formula; method; remark; result
amorphous iron-zirconium-hafnium (53 at.% Fe, 32 at.% Zr and 15 at.% Hf); ML-r²SCAN; a learned potential made the glass; energy of formation ΔEf 0.04 eV/atom
melt-quenched amorphous Si30.3Sr8.1O47.4N14.2; ML-r²SCAN; a learned potential made the glass; per-atom formation energy -2.53 eV/atom